Estimates, from a fitted model

For each compound: ML-estimated bandgap [eV]; ML-estimated heat conductivity [W m⁻¹ K⁻¹]; ML-estimated highest zone-center phonon frequency [cm-1]; ML-estimated static dielectric constant ε_s
TeI2 (tellurium(II) iodide), 1.48, 0.9, 173, 12.2
RbSnPS5, 2.57, 1.0, 573, 10.8
cerium erbium oxide (Ce0.98Er0.02O2), 3.23, 11, 483, 23.5
AgCu2AsS4, 1.48, 1.0, 377, 11.6
LaDyO3 (lanthanum dysprosium oxide), 5.45, 2.3, 600, 27.6
Rb2Hg3Se4, 1.95, 0.38, 215, 13.8
potassium rubidium zinc sulfide (K1.9Rb0.1Zn3S4), 3.66, 1.5, 367, 9.3
AgAs0.21Sb0.79S2, 1.76, 0.32, 363, 29.6
Cs2AgBi0.94Sb0.06Br6, 2.14, 0.35, 180, 13.1
rubidium cesium iodide (Rb0.95Cs0.05I), 5.85, 1.6, 80.4, 4.84
ClCuTe, 1.47, 1.0, 238, 12.3
HgIO, 2.08, 0.9, 570, 10.1
Ba3SiBr2, 0.90, 0.74, 208, 15.2
Na2Si2Hg3Se8, 2.27, 0.49, 458, 13.8
SrFe4S7, 0.55, 3.1, 421, 16.0
Bi0.46Sb1.54Se2.9S0.1, 0.99, 0.61, 238, 94
neodymium samarium hafnium oxide (Nd1.92Sm0.08Hf2O7), 5.03, 1.8, 764, 24.4
YSbS2O, 1.32, 2.1, 529, 49.9
Fe0.99Pt0.01AsS (P21/c), 0.13, 12, 442, 30.0
Ba3Sc6In4Te9S4, 0.80, 0.8, 309, 22.1
Rb10Cu3Sn3W2S20, 1.93, 0.60, 456, 8.2
Zr0.99P0.01O2, 5.40, 7.2, 753, 22.1
Na2AgPS4, 2.96, 0.67, 564, 9.2
Cs2AgBi0.2Sb0.8Br6, 2.14, 0.36, 188, 13.4
rubidium cadmium iodide (Rb2Cd3I8), 3.16, 0.35, 166, 8.1
Gd3WBr3O6, 3.40, 1.3, 751, 17.1
strontium hafnium oxide (Sr2HfO4), 5.51, 3.0, 681, 22.1
cubic Ge2Ru2O7 (Fd-3m), 1.14, 9, 803, 13.5
strontium erbium niobium oxide (Sr3ErNb3O12), 4.17, 1.1, 856, 34.1
barium gadolinium vanadium oxide (Ba2GdVO6), 3.08, 2.4, 815, 23.1
Ga0.2Fe1.8O3, 2.26, 7.7, 689, 20.2
cubic cadmium calcium oxide (Cd0.35Ca0.65O) (Fm-3m), 3.91, 5.8, 450, 14.4